Machine-learning estimates, not calculations

ZrSiO₄ (I4₁/amd, no. 141), carbon in an interstitial position complexed with vanadium in an interstitial position
functional: surrogate hybrid DFT (HSE06)
remark: shallow levels aren't counted
(3+/2+) charge transition level above the VBM: 2.43 eV